Q: What does ML-r²SCAN+rVV10 give for B2Sb2Te3Se3(11-20) surface (R-3) (from the bulk band edges)?
A: The valence band maximum below the vacuum level is 5.01 eV.

Task: estimate the ML-r2SCAN meta-GGA result for the (10-10) facet of lanthanum oxycyanamide (La2O2(CN2)) (P-3m1) (from the bulk band edges).
Answer: valence band maximum below the vacuum level 5.49 eV